Machine-learning estimates, not calculations

{"compound": "NbRu(101) (P4/mmm)/MoTe2(001) (P21/m) interface", "method": "ML-r2SCAN+rVV10", "W_sep [J/m^2]": 1.76}